Estimates, from a fitted model

Columns: ML-estimated bandgap [eV]; ML-estimated Debye temperature Θ_D [K]; ML-estimated shear modulus [GPa]; ML-estimated electronic dielectric constant; ML-estimated volume modulus [GPa]
In₀.₂₁Ga₀.₇₉P, 2.2, 404, 48.4, 9.1, 82
Ni₂MgFeSe₄, 0.69, 243, 25.6, 12.4, 67
Bi0.9B5.1O, 1.6, 534, 95, 8.1, 131
GaSnAsSe, 0.74, 219, 22.6, 10.7, 40.3
Al₀.₁In₃.₉Sb₃As, 0.19, 213, 23.5, 14.0, 50
EuNa₂GeS₄, 2.6, 257, 18.3, 4.33, 35.3
Li₅In₃Mo₆P₂O₃₀, 3.6, 352, 26.5, 3.42, 55
Os₃P₁₂I₂O₁₂, 2.9, 304, 31.2, 4.58, 42.3
GdFe2Bi0.94B0.06O6, 2.0, 379, 60, 6.1, 147
SrSi₂HSN₃ (#61), 4.6, 473, 47.4, 4.03, 76
IrMgPO6, 1.1, 445, 52, 6.0, 102
Ta₂Pt₀.₉₅Ni₀.₀₅Se₇, 0.54, 191, 23.4, 16.2, 45.8
CdGeN₂ (cadmium germanium nitride), 2.2, 460, 76, 5.5, 164
Cr₁.₉₄Fe₀.₀₆WO₆, 2.0, 572, 110, 5.8, 207
Li₂Mo₂W₂Se₉, 0.9, 243, 31.8, 11.4, 59
Ge₃P₂, 0.9, 344, 39.1, 17.3, 48.4